These calculated values have been blurred a little, so none is exact

- monoclinic HfO2, Sc_Hf-W_Hf pair: approximate HSE06 binding energy for Sc_Hf(-1) + W_Hf(0) → Sc_Hf–W_Hf(-1) 0.19 eV
- monoclinic ZrO2 (P21/c), Mg at a site normally held by Zr in the first coordination shell of a single Nb atom replacing Zr: approximate HSE06 complex binding energy for total charge -2 -0.45 eV
- wurtzite GaN, substitutional Al on the Ga sublattice next to a Ga interstitial: approximate HSE06 (remark: the host may rearrange around Al_Ga–Ga_i(+1)) Fermi-level-dependent binding energy at the conduction band's bottom -0.46 eV
- zinc-blende GaAs, interstitial H beside a Ga atom occupying an As site: approximate HSE06 binding energy (positive if they attract) (Ga_As(-2) + H_i(+1) → Ga_As–H_i(-1)) 1.59 eV
- α-Al2O3, Ga_Al substitution next to a hydrogen atom at an interstitial site: approximate HSE06 binding energy (positive if they attract) (Ga_Al(0) + H_i(-1) → Ga_Al–H_i(-1)) 0.19 eV
- beta-Si3N4 (P63/m), nearest-neighbor pair of a vacancy on the N site and C replacing a Si atom: approximate HSE06 (remark: C_Si–v_N(-3) can rearrange into a lower defect; C_Si–v_N can rearrange into a lower defect) binding energy of the -3 complex 1.65 eV
- InGaZnO4 (P2/m), substitutional N on the O sublattice paired with a Ga vacancy, an ordered alloy: approximate HSE06 (remark: the host may rearrange around N_O–v_Ga(0); the host may rearrange around v_Ga(0); v_Ga can rearrange into a lower defect) neutral binding energy 3.57 eV
- 4H-SiC, N on C's site next to Sc on Si's site: approximate HSE06 neutral-state association energy 4.18 eV